Machine-learning estimates, not calculations

formula  space group  system  theory  result
HfO2  Pca21  Li on Hf's site next to Se on O's site  ML-predicted hybrid DFT (HSE06)  pairing energy (neutral defects, isolated defects minus complex) 3.91 eV
4H-SiC  P63mc  F on C's site next to Pd on C's site  ML-estimated hybrid DFT (HSE06)  pairing energy (F_C• + Pd_C• ⇌ (F_C-Pd_C)••, isolated defects minus complex) 1.37 eV